compound  symmetry  case  functional  surface energy per unit area [J m⁻²]
Nb5ScC6  Pmmm, orthorhombic  (0 1 0) facet  ML-DFT (r2SCAN)  1.50
Hf4B2As8W3O3  P-6m2  (10-12) surface  ML-DFT (r2SCAN)  1.39
Ag2BaS2  I-4, tetragonal  (1 0 1) facet  ML-DFT (r2SCAN)  0.45
Nd5NiS4  C2/m  (201) surface  ML-DFT (r2SCAN)  0.89
Li5Y5Be6Zn4O20  C2/c  (100) surface  ML-DFT (r2SCAN)  1.15
RuPdYO5  Pbam, orthorhombic  (1 0 0) facet  ML-DFT (PBEsol)  1.18
Ru2Mo  P2_1/m, monoclinic  (2 0 -1) facet  ML-r2SCAN+rVV10  3.15
Au5Ag6Pt  P4/mmm, tetragonal  (1 1 2) facet  ML-DFT (r2SCAN)  1.03
Dy4Li3Rb9P8  P-1, triclinic  (0 1 0) facet  ML-DFT (r2SCAN)  0.30
NiFe5Sr3  P-3m1, trigonal  (11-20) facet  ML-DFT (r2SCAN)  0.76
ScRhB2  Pnma  (101) surface  ML-DFT (r2SCAN)  2.16
Ga2MgI8  C2/m, monoclinic  (1 1 0) facet  ML-r2SCAN+rVV10  0.12
TaScN  P3m1, trigonal  (01-13) facet  ML-r2SCAN+rVV10  2.20
Ir4RhY2B4  Fmmm, orthorhombic  (1 1 1) facet  ML-DFT (r2SCAN)  2.19
LiInSe2  I-42d  (110) surface  ML-r2SCAN+rVV10  0.56
BeNb3B5  P-62m, hexagonal  (30-32) facet  ML-DFT (r2SCAN)  2.63